Properties predicted by machine learning for real and hypothetical materials.

compound	space group	system	method	result
KLiMgSiS4	I-4	temperature: 300	ML-r2SCAN+rVV10	mean lattice thermal conductivity with one isotope of each element at 300 K by the Boltzmann equation in r2SCAN 2.96 W/(m K)
Ag2Te3O8	P2_12_12_1, orthorhombic	-	ML-r2SCAN	mean lattice thermal conductivity with one isotope of each element at 300 K by the Boltzmann equation in r2SCAN 0.96 W/(m K)
InScN2	Cmc2_1, orthorhombic	-	ML-r2SCAN	mean lattice thermal conductivity with one isotope of each element at 300 K by the Boltzmann equation in r2SCAN 31.3 W/(m K)
Hg4SiO4	Pm	at 300 K	ML-r2SCAN	isotopically pure lattice thermal conductivity 1.21 W/(m K)
Ag2LiTaO4	Cmc21	at 300 K	ML-r2SCAN+U	isotopically pure lattice thermal conductivity 1.44 W/(m K)
CoCl2	R-3m, rhombohedral	300 K	ML-r2SCAN+U+rVV10	isotopically pure lattice thermal conductivity 6.2 W/(m K)
CaPr5C2Br9	Cm, monoclinic	-	ML-r2SCAN+rVV10	mean lattice thermal conductivity with one isotope of each element at 300 K by the Boltzmann equation in r2SCAN 0.71 W/(m K)
SrNiGe2Te6	C2/c, monoclinic	300 K	ML-r2SCAN+U	isotopically pure lattice thermal conductivity 0.60 W/(m K)
LiAgZnSiO4	I-4, tetragonal	300 K	ML-r2SCAN	isotopically pure lattice thermal conductivity 3.6 W/(m K)
CdAuSbO6	C2/c, monoclinic	300 K	ML-r2SCAN	isotopically pure lattice thermal conductivity 8.2 W/(m K)
AgZnInF6	P-31c, trigonal	300 K	ML-r2SCAN	isotopically pure lattice thermal conductivity 1.30 W/(m K)
Ba2MgUS6	P21/c	at 300 K	ML-r2SCAN+rVV10	isotopically pure lattice thermal conductivity 1.28 W/(m K)